Surrogate-model predictions for known or invented materials.

* BaCd<sub>2</sub>P<sub>2</sub> in P-3m1, neutral v<sub>Cd</sub>, Cd-rich: ML-r2SCAN+rVV10 E<sub>form</sub> 2.42 eV
* Ba<sub>4</sub>Mg<sub>12</sub>LaAsS<sub>16</sub> in P-1, neutral v<sub>S</sub>, S-rich: ML-r2SCAN+rVV10 E<sub>form</sub> 4.80 eV
* Na<sub>2</sub>Np<sub>2</sub>Ti<sub>3</sub>Cr<sub>3</sub>O<sub>16</sub> in P-1, neutral v<sub>O</sub>, O-rich: ML-r²SCAN E<sub>form</sub> 4.82 eV
* BaAl2SiSe6 in P1, neutral Se vacancy, Se-rich: ML-r²SCAN E<sub>form</sub> 2.42 eV